Ba4PdAs3 [Pmm2] / ML-r2SCAN meta-GGA / absorption cross section per particle volume (C_abs/V) for a small sphere immersed in water, 400 to 700 nm 11.7 μm²/μm³